film of Fddd Sc2S3(001) on P63/mmc WSe2(0001) by ML-r2SCAN+rVV10 (remark: this method failed a lab check) -> work of separation 0.31 J m-2
amorphous Si73Al14Ca13 oxide by ML-r2SCAN with HSE06's shift (remark: a learned potential made the glass; this method failed a lab check) -> estimated optical band gap (Tauc) 6.96 eV
cubic Rb2NaNdH6 (space group Fm-3m) by ML-r2SCAN+rVV10 (remark: 4f levels left out) -> estimated E_gap 2.87 eV
rhombohedral Sc2(CN2)3 (space group R-3c), H at an interstitial site (H_i) by ML-r2SCAN with HSE06 band edges (remark: further charges may be stable) -> (+1/0) charge transition level above the VBM 3.08 eV
amorphous SiO2/HfO2 with an oxide layer of Ta by ML-r²SCAN (remark: a learned potential made the glass; this method failed a lab check; the HfO2 is largely crystalline) -> shift in threshold voltage -0.220 V
C20H26CdN4O12S2 (space group P-1) by ML-r2SCAN+rVV10 (remark: without LO-TO splitting) -> highest Γ-point phonon frequency 3491 cm^-1
single-layer h-BN/TiS2 by ML-r2SCAN+rVV10 -> unrelaxed W_sep 0.27 J m-2
CaZr0.25Hf0.75O3/La0.5Bi0.5Al0.25Lu0.75O3 on PbSn0.75Ti0.25O3(001) by an ML model of a dielectric-dependent hybrid + spin-orbit coupling (remark: this method failed a lab check) -> barrier height for electrons going from CaZr0.25Hf0.75O3 to La0.5Bi0.5Al0.25Lu0.75O3 -1.33 eV
Ta3La/Al2O3 stack by ML-r²SCAN (remark: a learned potential made the glass; this method failed a lab check) -> effective metal work function 3.41 eV
hexagonal Lu2CoAg3Ge3 (space group P63/m) by ML-r²SCAN -> modulus of rigidity 50 GPa
amorphous Hf0.54Al0.46O1.446N0.216 by ML-r²SCAN (remark: a learned potential made the glass) -> static relative permittivity εr 15.4
monoclinic Li10Y10O19 (space group C2) by ML-r²SCAN -> r2SCAN-calculated ε_inf 3.98
SiGe(110) covered by BeCu by ML-r²SCAN -> interface energy per unit area 1.18 J m-2
tetragonal K3Sn7Bi15As6Se47 (space group I4/m) by ML-r²SCAN -> modulus of rigidity 14.5 GPa
Pd3Sn2Te2 (space group P63/m) by ML-r²SCAN -> Drude plasma energy ħΩ_p 3.17 eV
amorphous (Al2O3)0.429(SrO)0.271(GeO2)0.2(TiO2)0.1 by ML-r²SCAN (remark: a learned potential made the glass) -> estimated band gap Eg including band-tail states 3.74 eV
Si0.0625Ge0.9375/ZnS0.375Te0.625 on Si0.5Ge0.5(001) by ML-HSE06 + spin-orbit coupling (remark: this method failed a lab check) -> barrier height for electrons going from Si0.0625Ge0.9375 to ZnS0.375Te0.625 0.22 eV
monoclinic Sc2TiPtRh2 (space group P21/m) by ML-r²SCAN -> average linear thermal expansivity at T = 300 K 9.6 ×10⁻⁶ K⁻¹
triclinic CuH4IO6·H2O (space group P-1) by ML-r2SCAN and r2SCAN+rVV10 -> total (electronic + ionic) dielectric constant 6.51
BL NbS3 by ML-r2SCAN+rVV10 (remark: this method failed a lab check) -> work of separation 0.337 J m-2
monoclinic Ca2AlZnPd(100) surface (space group C2/c) by ML-r²SCAN -> work function 2.63 eV
cubic Rb2Pb2Te3(110) surface (space group I213), from the bulk band edges by ML-HSE06 -> VBM depth below vacuum 4.43 eV
triclinic Dy3InSe6 (space group P1), migration of the Dy interstitial, ion charge: 1, path: the easiest by ML-r2SCAN on a learned potential's paths -> migration barrier Em 1.60 eV
Ni(Rh) alloy at 750 K by ML-r²SCAN -> Gibbs free energy of grain boundary segregation -0.24 eV